# ML estimates for real and hypothetical materials (not simulated directly)

compound & space group & method & imaginary part of the relative permittivity at 633 nm \\
\hline
La3Y3Al3Zn3Au16 & C2/m & ML-r2SCAN & 15.0 \\
ScMg2Pt9 & R-3m & ML-r2SCAN & 25.1 \\
Pd3Co3Sn2 & Pmmm & ML-r2SCAN & 25.2 \\
PtIrTe3 & R-3m & ML-r²SCAN+rVV10 & 15.8 \\
Ba6Si7Ge7Au4 & R-3m & ML-r2SCAN & 14.8 \\
Ta6Co3Ge2B & P-42m & ML-r2SCAN & 25.0 \\
Mg5Zn6Ir3Pt8 & P6_3/mmc & ML-r2SCAN & 22.0 \\
Sc4GeSb2As & P2/m & ML-r²SCAN+rVV10 & 12.2 \\
Ca3AgMn3Ge2 & P-62m & ML-r2SCAN & 17.8 \\
ordered Ta0.5Nb0.5Al2 & F-43m & ML-r2SCAN & 22.2 \\
Sr2CaAg2 & P4/mbm & ML-r2SCAN & 7.6 \\
Sr3Fe2OsO9 & P-3m1 & ML-r²SCAN+U & 1.3 \\
Sc3CuAg4 & P4/nmm & ML-r2SCAN & 14.0 \\
Sc8Ni & I4/mmm & ML-r2SCAN & 13.9 \\
Na2TiMnSi2 & P-4m2 & ML-r2SCAN & 13.2 \\
TiIrSe4 & P2/m & ML-r²SCAN+rVV10 & 9.5 \\